Estimated by a model fitted to DFT

Task: estimate the ML-predicted HSE06 result for an extra N atom between lattice sites with the As_Si substitutional defect as its nearest neighbour in α-quartz SiO2.
Answer: neutral complex dissociation energy 3.07 eV

Q: What does ML-estimated HSE06 give for In substituting for Sn in the first coordination shell of a single Sc atom replacing Sn in rutile SnO2 (P42/mnm)?
A: The binding energy with pair and constituents neutral is 0.73 eV.

Q: What does ML-predicted HSE06 give for the Ba_Y-O_i pair in cubic Y2O3 (Ia-3)?
A: The fixed-charge binding energy for Ba_Y(+1) + O_i(+1) → Ba_Y–O_i(+2) is 0.94 eV.

Q: What does ML-predicted HSE06 give for Si on Ca's site next to Zr on Ca's site in CaF2 (Fm-3m)?
A: The reaction energy gain for Si_Ca(0) + Zr_Ca(0) → Si_Ca–Zr_Ca(0) is 1.33 eV.

Q: What does ML-HSE06 give for an extra F atom between lattice sites and Cu on the Ga sublattice on neighbouring sites in wurtzite GaN?
A: The binding energy of the neutral pair is 1.37 eV.

Task: estimate the estimated HSE06 result for a single N atom replacing O and Be at a site normally held by La side by side in hexagonal La2O3.
Answer: binding energy (positive if they attract) (Be_La(-1) + N_O(+3) → Be_La–N_O(+2)) 2.04 eV

Task: estimate the ML-estimated HSE06 result for a N_i interstitial beside substitutional B on the Zr sublattice in m-ZrO2.
Answer: defect-pair binding energy for B_Zr(-1) + N_i(+2) → B_Zr–N_i(+1) 2.44 eV

Task: estimate the surrogate HSE06 result for a complex of a Ba atom occupying a B site and a Si_B substitution in h-BN (P63/mmc).
Answer: energy gain upon Ba_B(+1) + Si_B(+1) → Ba_B–Si_B(+2) 0.19 eV

Q: What does surrogate HSE06 give for a single As atom replacing Zn adjacent to Sb occupying one Zn site in wurtzite ZnO?
A: The binding energy evaluated at the conduction band's bottom is 0.12 eV.

Q: What does estimated HSE06 give for Y in place of one Zn atom beside an Al atom occupying a Ga site in InGaZnO4 (P2/m) (an ordered alloy)?
A: The binding energy with the Fermi level at the valence band's top is 0.05 eV.

Q: What does estimated HSE06 give for the P_Sr substitutional defect immediately neighbouring Al on the Sr sublattice in antiferrodistortive SrTiO3?
A: The fixed-charge binding energy (q = +4) is 0.39 eV.

Q: What does surrogate HSE06 give for a vacancy left by a missing O atom and C substituting for O side by side in quartz-type GeO2?
A: The neutral-state association energy is 1.05 eV.

Q: What does estimated HSE06 give for the Cr interstitial as a nearest neighbour of C occupying one Si site in β-Si3N4?
A: The defect-pair binding energy for C_Si(0) + Cr_i(+1) → C_Si–Cr_i(+1) is 1.64 eV.

Task: estimate the ML-estimated HSE06 result for S on O's site next to interstitial H in rutile TiO2 (P42/mnm).
Answer: binding energy in the neutral charge state -0.04 eV

Task: estimate the ML-estimated HSE06 result for a complex of interstitial Mn and S at a site normally held by Ge at nearest-neighbour separation in zinc-blende SiGe (F-43m) (an ordered alloy).
Answer: binding energy (positive if they attract) (between neutral defects) 1.13 eV

Task: estimate the ML-HSE06 result for Na on Hf's site next to interstitial H in polar orthorhombic HfO2.
Answer: binding energy (positive if they attract) (between neutral defects) 5.3 eV

Q: What does surrogate HSE06 give for Sb at a Ga site paired with Ta in place of one In atom in CuAu-I ordered InGaAs2 (an ordered alloy)?
A: The binding energy for E_F pinned at mid-gap is -0.22 eV.

Task: estimate the ML-predicted HSE06 result for a single Na interstitial directly beside a vacancy on the Si sublattice in silicon.
Answer: neutral-state association energy 1.45 eV

Task: estimate the estimated HSE06 result for the nearest-neighbour configuration of interstitial Cu and substitutional Ge on the Al site in alpha-Al2O3 (R-3c).
Answer: binding energy, neutral complex from neutral partners 3.66 eV

Task: estimate the ML-estimated HSE06 result for gold replacing a germanium atom paired with an oxygen interstitial in alpha-Ge.
Answer: binding energy of the pair in charge state -1 0.44 eV

Q: What does ML-HSE06 give for substitutional In on the C site and the Mn-on-C substitution side by side in C (Fd-3m)?
A: The fixed-charge binding energy (q = +2) is 3.95 eV.

Task: estimate the ML-estimated HSE06 result for a single Cl atom replacing C with Zn at a site normally held by Si as its nearest neighbour in 4H-SiC.
Answer: binding energy of the pair in charge state -1 2.58 eV

Q: What does ML-estimated HSE06 give for Ge on Cu's site next to Si on Cu's site in cuprite (Cu2O)?
A: The neutral-state association energy is 0.61 eV.

Task: estimate the ML-predicted HSE06 result for the In-on-Ga substitution and the Mo-on-Ga substitution side by side in β-Ga2O3.
Answer: energy lowering upon pairing, In_Ga(0) + Mo_Ga(+2) → In_Ga–Mo_Ga(+2) -0.03 eV

Q: What does surrogate HSE06 give for the nearest-neighbour configuration of Ca occupying one Si site and the Ge-on-Si substitution in zircon-type ZrSiO4?
A: The neutral-state association energy is 0.22 eV.

Task: estimate the estimated HSE06 result for a Te_As substitution next to a Na_i interstitial in zinc-blende AlAs (F-43m).
Answer: binding energy when E_F lies at mid-gap -0.38 eV

Task: estimate the surrogate HSE06 result for the Al_Si-Fe_i complex in hafnon, HfSiO4.
Answer: pair binding energy for a Fermi level at the valence band's top 1.24 eV

Task: estimate the estimated HSE06 result for a nearest-neighbor pair of In in place of one Cd atom and I replacing a Te atom in sphalerite-type CdTe.
Answer: binding energy (positive if they attract) (I_Te(+1) + In_Cd(+1) → I_Te–In_Cd(+2)) -0.32 eV

Task: estimate the surrogate HSE06 result for a single Se vacancy next to Mg at a site normally held by W in bulk 2H-WSe2.
Answer: binding energy evaluated at the valence band's top 1.43 eV

Task: estimate the ML-HSE06 result for a complex of an extra, interstitial chromium atom and a hydrogen interstitial in zinc-blende InP (F-43m).
Answer: binding energy of the complex formed via Cr_i(0) + H_i(+1) → Cr_i–H_i(+1) 0.77 eV

Q: What does ML-estimated HSE06 give for a Nb_Ga substitution paired with a Cl interstitial in 3C-GaP?
A: The charge-neutral pair binding energy is 0.93 eV.

Task: estimate the estimated HSE06 result for calcium in place of one lanthanum atom paired with titanium replacing an aluminum atom in rhombohedral LaAlO3.
Answer: binding energy (attraction positive) for Ca_La(0) + Ti_Al(+1) → Ca_La–Ti_Al(+1) 0.1 eV